# Properties predicted by machine learning (not first-principles results)

With ML-r2SCAN+rVV10, we obtain for Cs2SiTe2S in C2/m a CBM effective mass of 1.16 m_e.

Calculations on melt-quenched amorphous As24Si24S16Se36 with ML-r2SCAN+rVV10 (remark: a learned potential made the glass) yield an E of 15.3 GPa.